Compound & Symmetry & Theory & Conduction spin splitting [meV] \\
\hline
LiTiO3 & R-3 & ML-r2SCAN + SOC & 0.0 \\
trigonal GeS2 (germanium disulfide) & P-3m1 & ML-r2SCAN + SOC & 0.0 \\
Ra2Sr3CaMg2Si4O16 & Pm & ML-r2SCAN + SOC & 0.0 \\
LiBi2CuS4 & Cmc21 & ML-r2SCAN + SOC & 123.1 \\